sodium manganese sulfide (NaMnS₂) (R-3m, No. 166) was studied in ML-r2SCAN, where its ε_2^inter(3 eV) equals 4.64. TiVSi14 (Cmmm) was studied in ML-r2SCAN, where its ε_2^inter(3 eV) equals 23.0. Within ML-r2SCAN, the Tb-Al-Ni-Pd compound Tb₂AlNi₈Pd₃ (P-42m, No. 111) is found to have an ε_2^inter(3 eV) of 11.5. the Ba-Ga-Ru compound Ba₂Ga₇Ru (P-4m2, No. 115) was studied in ML-r2SCAN, where its ε_2^inter(3 eV) equals 13.8. Within ML-r2SCAN, the Pd-Cu-Ga compound Pd₆Cu₂Ga (Fmmm, No. 69) is found to have an ε_2^inter(3 eV) of 9.6. the Ba-Ca-Mg-Pd compound Ba₂Ca₃Mg₃₀Pd₃₀ (P-62m, No. 189) was studied in ML-r2SCAN, where its ε_2^inter(3 eV) equals 7.66. the Y-Pd-Sn compound Y₃Pd₄Sn₂ (C2/m, No. 12) was studied in ML-r2SCAN, where its ε_2^inter(3 eV) equals 9.1. the Zr-Rh-Au compound ZrRhAu (Cmcm, No. 63) was studied in ML-r2SCAN, where its ε_2^inter(3 eV) equals 18.8. Within ML-r2SCAN, strontium rhodium phosphide (Sr₂Rh₇P₆) (P-42₁m, No. 113) is found to have an ε_2^inter(3 eV) of 12.2. Within ML-r2SCAN, MoPdRuPt (Pmmm) is found to have an ε_2^inter(3 eV) of 24.3. rhodium indium germanide (Rh₆InGe) (I-42m, No. 121) was studied in ML-r2SCAN, where its ε_2^inter(3 eV) equals 15.0. the Nb-Ru-Ir compound Nb₂Ru₃Ir₃ (Pmmm, No. 47) was studied in ML-r2SCAN, where its ε_2^inter(3 eV) equals 34.3.